- Ca₆AuSb₂ (space group P-62m, hexagonal): ML-r²SCAN+rVV10 bulk modulus K 39.9 GPa
- CrNi₂Fe₃(GeO₄)₆ (space group P1, triclinic): ML-r²SCAN+U hole effective mass 6.1 m0
- NiPd₂Cu (space group I4/mmm, tetragonal): ML-r²SCAN elastic shear modulus 60 GPa
- amorphous As24Sb36Se40: ML-r²SCAN+rVV10 (remark: a learned potential made the glass) modulus of elasticity in tension 22.1 GPa
- KCaP₃O₉ (space group P2/c, monoclinic): ML-r²SCAN+rVV10 elastic shear modulus 25.6 GPa
- Hg2WO4 (space group C2/c): ML-r²SCAN+D4 average LTC at 300 K excluding isotope scattering, from r2SCAN Boltzmann transport calculations 2.13 W/mK
- InAlP₂ (001) contacted by VSn₂: ML-r²SCAN with HSE06 band edges (remark: this method failed a lab check) n-SBH 1.21 eV
- Co₅VRu₆ (space group Immm, orthorhombic): ML-r²SCAN Drude plasma energy ħΩ_p 3.97 eV